Machine-learning estimates, not calculations

polar orthorhombic hafnium(IV) oxide in Pca21, Nb–In defect pair (Nb_Hf–In_Hf)
functional: ML-estimated HSE06 hybrid DFT
remark: shallow levels aren't counted
E(4-/5-) - E_VBM: 5.93 eV